Surrogate-model predictions

YCu$_{5}$ (11$\bar{2}$1)/fcc Co (111) by estimated r2SCAN+rVV10 → interfacial work of separation 3.33 J m-2
Ni (111)/YI$_{3}$ (0001) by estimated r2SCAN+rVV10 (remark: this method failed a lab check: work of separation) → interfacial work of separation 0.52 J m-2
N-terminated antiperovskite-structured Ti$_{3}$AlN (001) with a Na (110) overlayer by estimated r2SCAN+rVV10 (remark: this method has passed no lab check, and failed one on pairs that react) → interfacial work of separation 0.84 J m-2
LiO (11$\bar{2}$0)/cubic LaAlO$_{3}$ (110) by estimated r2SCAN+rVV10 → interfacial work of separation 2.2 J m-2